# Properties predicted by machine learning (not simulated directly)

ML-r2SCAN predicts that CdCa2TeO6 (P2_1/c) (remark: without LO-TO splitting) has a top optical phonon of 718 cm-1.